Surrogate-model predictions

Compound, Space group, System, Theory, Remark, Result
HfO₂ (hafnia), "Pca2₁, orthorhombic", Fe–La complex (Fe_Hf–La_Hf), ML-estimated HSE, shallow levels aren't counted, (0/1+) defect level above the top of the valence band 0.75 eV
4H-silicon carbide, -, Ge–P complex (Ge_C–P_C), ML-predicted HSE, -, pairing energy (energy released on pairing) for neutral defects -0.13 eV